{"compound": "Ru2V3W", "space_group": "P4/mmm", "method": "ML-DFT-r2SCAN", "permittivity at 633 nm (ε2)": 37}
{"compound": "Ca3Cu4Mg7", "space_group": "C2/m", "method": "ML-DFT-r2SCAN", "permittivity at 633 nm (ε2)": 8}